Estimates for ideal, clean interfaces

With surrogate r²SCAN+rVV10, we obtain for Pm-3m CsAu(110) on Ama2 Sr2SnS4(100) a work of separation (WoS) of 0.61 J/m². With surrogate r²SCAN+rVV10, we obtain for I4/mmm Ba3In2O6(001) on P212121 As2O5(100) a work of separation (WoS) of 1.42 J/m².